lutetium bismuth oxide (LuBiO₄) (No. 125); ML-G0W0 with spin-orbit coupling; estimated band gap Eg 1.9 eV
FeGaSb₂O₁₂F₂ (No. 2); ML-DFT-HSE06; estimated band gap Eg 2.9 eV
intermetallic Ni₂Rh₂Ir₅ (No. 12); ML-DFT-HSE06; estimated band gap Eg 0.0 eV
palladium titanium oxide (PdTiO₂) (No. 164); ML-DFT-HSE06; estimated band gap Eg 0.0 eV